Surrogate-model predictions for real and hypothetical materials:

ML-r²SCAN+rVV10 run on Cr₂Si₃Ag₈Hg₃PdS₁₈ (R3m, #160) finished: bulk modulus B0 = 59 GPa
ML-GGA-PBEsol run on Nd6IrTe5 (C2/m) finished: ρ(300 K) = 148 uOhm cm